Surrogate-model predictions

ML-predicted r2SCAN+rVV10 gives hexagonal LaZn5(11-21) on cubic silver(110) a work of separation of 2.09 J/m².
ML-predicted r2SCAN+rVV10 gives I41/a HfGeO4(112) on P63/mmc MnTe(10-10) a work of separation of 0.5 J/m².
ML-predicted r2SCAN+rVV10 gives hexagonal rhenium(0001) on cubic ErMg(111) a work of separation of 3.37 J/m².
ML-predicted r2SCAN+rVV10 gives orthorhombic Pt2Ge3(100) on trigonal Li2CeP2(0001) (remark: this method failed a lab check: work of separation) a work of separation of 1.58 J/m².
ML-predicted r2SCAN+rVV10 predicts that hexagonal lutetium(10-10) on rhombohedral RbNdSe2(0001) (remark: this method failed a lab check: work of separation) has a work of separation of 0.31 J/m².
ML-predicted r2SCAN+rVV10 gives Fm-3m Ca(111) on Fm-3m PtSn2(111) a work of separation of 1.81 J/m².
ML-predicted r2SCAN+rVV10 predicts that orthorhombic strontium bismuth tantalate (100) on hexagonal lead iodide (0001) has a work of separation of 0.26 J/m².
ML-predicted r2SCAN+rVV10 gives cubic AuZn(110) on hexagonal YCu5(11-21) a work of separation of 2.88 J/m².
ML-predicted r2SCAN+rVV10 gives cubic ruthenium aluminide (110) on orthorhombic barium indate (100) (remark: this method failed a lab check: work of separation) a work of separation of 2.29 J/m².
ML-predicted r2SCAN+rVV10 predicts that cubic TiW(110) [bcc (110)] on rhombohedral HgIn(11-20) has a work of separation of 2.45 J/m².
ML-predicted r2SCAN+rVV10 gives hexagonal niobium diselenide (0001) on rhombohedral diyttrium carbide (10-14) a work of separation of 1.98 J/m².
ML-predicted r2SCAN+rVV10 gives cubic HoRh(100) on cubic SiC2N4(100) (remark: this method failed a lab check: work of separation) a work of separation of 2.27 J/m².
ML-predicted r2SCAN+rVV10 gives orthorhombic Zr2Se(010) on tetragonal zirconia(101) (remark: this method failed a lab check: work of separation) a work of separation of 1.77 J/m².
ML-predicted r2SCAN+rVV10 gives tetragonal iron platinum (001) on hexagonal AuSn(10-10) a work of separation of 2.81 J/m².
ML-predicted r2SCAN+rVV10 gives P63/mmc PtSn(10-11) on Fm-3m ThGe(100) a work of separation of 2.68 J/m².
ML-predicted r2SCAN+rVV10 predicts that orthorhombic Ti6Ge5(011) on orthorhombic titanium monosilicide (001) has a work of separation of 2.96 J/m².
ML-predicted r2SCAN+rVV10 predicts that Ir(001) on Si-ended Mo5Si3(110) (W5Si3 structure) (remark: this method has passed no lab check, and failed one on pairs that react) has a work of separation of 4.83 J/m².
ML-predicted r2SCAN+rVV10 gives cubic platinum(100) on tetragonal SrAu2O4(100) (remark: this method failed a lab check: work of separation) a work of separation of 2.49 J/m².
ML-predicted r2SCAN+rVV10 predicts that tetragonal pentavanadium trisilicide (100) on cubic lead telluride (100) (remark: this method failed a lab check: work of separation) has a work of separation of 2.27 J/m².
ML-predicted r2SCAN+rVV10 gives tetragonal tantalum phosphide (101) on monoclinic Cu6Sn5(110) a work of separation of 2.17 J/m².
ML-predicted r2SCAN+rVV10 predicts that I41/amd YSi2(001) on I4/mcm Cr5B3(001) has a work of separation of 5.9 J/m².
ML-predicted r2SCAN+rVV10 predicts that tetragonal Cr5B3(101) on hexagonal ruthenium(10-10) has a work of separation of 5.72 J/m².
ML-predicted r2SCAN+rVV10 predicts that Fd-3m NdMg2(111) on Fd-3m TiW(100) [bcc (100)] has a work of separation of 2.63 J/m².
ML-predicted r2SCAN+rVV10 predicts that monoclinic tantalum triselenide (001) on cubic gadolinium titanate (110) (remark: this method failed a lab check: work of separation) has a work of separation of 0.42 J/m².